Values estimated by a neural network for materials that may not exist (not first-principles results).

Task: estimate the ML model of the study of a defect (r2SCAN, against HSE06's band edges, with one trapped carrier's self-interaction removed) result for a Nb atom occupying a Zr lattice site in PbZrO3 (lead zirconate) [I4/m, tetragonal] (remark: further charges may be stable).
Answer: defect formation energy (DFE) with E_F at the center of the band gap, under defect-favoring growth conditions 0.18 eV

Q: What does ML-r2SCAN+U give for a neutral vacant Se site in VO(SeO3) (vanadyl selenite) [P2_1/c, monoclinic] (Se-rich)?
A: The formation enthalpy is 3.20 eV.

Task: estimate the ML-r2SCAN with HSE06 band edges result for a Sc atom occupying a Ca lattice site in HfCa2O4 [I4/mmm, tetragonal] (remark: further charges may be stable).
Answer: ε(+/0) − E_v 4.79 eV

Q: What does ML-r2SCAN+U give for MoZrO4 [P4/mmm, tetragonal]?
A: The predicted E_g is 1.12 eV.

Q: What does ML-r²SCAN give for glassy Ga0.75Zr0.25O1.63 (remark: a learned potential made the glass)?
A: The zero-frequency dielectric constant is 14.0.

Task: estimate the ML-r²SCAN result for Rb2Cd3O4 [Cm].
Answer: electronic contribution to the dielectric constant 4.26

Task: estimate the ML-r²SCAN result for the (C_Sn + Sn_C) defect complex in C3Sn7 [Im-3m, cubic] (charge: 0).
Answer: antisite pair formation energy (nearby sites) 4.15 eV

Task: estimate the ML-r²SCAN result for ThPo7O16 [P-1, triclinic].
Answer: isotope-pure κ_ph at T = 300 K, averaged over directions (BTE, r2SCAN) 1.38 W m-1 K-1

Q: What does ML-r2SCAN with HSE06 band edges give for a ZrRh3/O-terminated diamond(111) Schottky junction (remark: this method failed a lab check)?
A: The electron injection barrier is 3.95 eV.

Q: What does ML-GGA-PBEsol give for AlMn6Ge [P4/mmm, tetragonal]?
A: The electron-phonon resistivity at 300 K is 68 micro-ohm cm.

Q: What does ML-r2SCAN with HSE06's shift give for glassy As0.56Ge0.22Se0.22 (remark: a learned potential made the glass; this method failed a lab check)?
A: The predicted Tauc bandgap E_g is 0.86 eV.

Task: estimate the ML-r2SCAN+rVV10 result for Os(0001) on a ζ-Fe2N-structured V2C(111) substrate (remark: this method failed a lab check).
Answer: ideal work of separation 4.48 J m-2

Task: estimate the ML-HSE06 + SOC result for the SiGe (Ge content 9.375%)/SiGe (Ge content 43.75%) heterojunction, pseudomorphic on Ge(001) (remark: this method failed a lab check).
Answer: conduction band offset of Si0.5625Ge0.4375 with respect to Si0.90625Ge0.09375 0.30 eV

Task: estimate the ML-r²SCAN result for LaPt2In2 [P4/nmm].
Answer: plasma frequency 4.21 eV

Q: What does ML-HSE give for FeTaP4O14 [Pna2_1, orthorhombic]?
A: The predicted E_g is 4.41 eV.

Q: What does ML-r²SCAN give for SiB4O8 [Pba2, orthorhombic]?
A: The static dielectric constant ε_0 is 6.10.

Task: estimate the ML-r2SCAN+rVV10 result for the ML BiOCl/NiAl(110) interface.
Answer: unrelaxed W_sep 0.25 J m-2

Task: estimate the ML-r2SCAN+rVV10 with HSE06 band edges result for the ML MoSSe (S side down)/Ni(100) interface (remark: this method failed a lab check).
Answer: electron injection barrier 0.68 eV

Task: estimate the ML-r²SCAN result for Al2CaMg2P4 [C2/m, monoclinic].
Answer: predicted E_g 0.98 eV

Task: estimate the ML model of a learned potential result for amorphous Sb25In13Se49As13.
Answer: mass density (ρ) 5.25 g/cm^3

Q: What does ML-r2SCAN+rVV10 give for CH2ON4 [P4_12_12, tetragonal]?
A: The elastic shear modulus is 6.9 GPa.

Task: estimate the ML-r2SCAN+rVV10 with HSE06 band edges result for an Al atom occupying a Ge lattice site in Ge4SeO3 [P-1, triclinic] (remark: further charges may be stable).
Answer: ε(0/-) − E_v 1.02 eV

Q: What does ML-r2SCAN+rVV10 give for the (S_Te + Te_S) defect complex in SnTeS [P2_1/c, monoclinic] (charge: 0)?
A: The antisite pair formation energy (nearby sites) is -0.02 eV.

Task: estimate the ML-r2SCAN+rVV10 result for glassy Zn0.46Si0.24Al0.19Sn0.11O1.45 (remark: a learned potential made the glass).
Answer: mass density (ρ) 4.35 g/cm^3

Q: What does ML-HSE06 + SOC give for the Ge/Si0.03125Ge0.875Sn0.09375 heterojunction, pseudomorphic on GaAs(001) (remark: this method failed a lab check)?
A: The valence band offset of Ge with respect to Si0.03125Ge0.875Sn0.09375 is -0.18 eV.

Task: estimate the ML-r²SCAN result for TcTl on a-Al2O3 (remark: a learned potential made the glass; this method failed a lab check).
Answer: gate electrode EWF 3.93 eV

Q: What does ML-r²SCAN give for TiZr3Hf3GeN8 [Pmm2, orthorhombic]?
A: The predicted E_g is 0.00 eV.

Q: What does ML-r2SCAN+rVV10 with HSE06 band edges give for Ag(111) on an orthorhombic perovskite-structured YAlO3(001) substrate?
A: The electron injection barrier is 3.61 eV.

Task: estimate the ML-r²SCAN result for HfF4 (hafnium tetrafluoride) [P4_2/m, tetragonal].
Answer: static dielectric constant ε_0 9.9

Task: estimate the ML-r2SCAN+rVV10 with HSE06 band edges result for a RbLuO2(10-14)/SnTe(110) junction.
Answer: valence band offset of RbLuO2 with respect to SnTe -2.27 eV

Task: estimate the ML-r2SCAN+rVV10 result for Sb(0001) on a MnP-structured PtSi(011) substrate (remark: this method failed a lab check).
Answer: ideal work of separation 0.92 J m-2

Task: estimate the ML-r2SCAN, quasi-harmonic to first order result for ZrLuO3Cl [P2_1, monoclinic].
Answer: mean linear thermal expansion coefficient at 300 K from r2SCAN 8.4 ×10⁻⁶ K⁻¹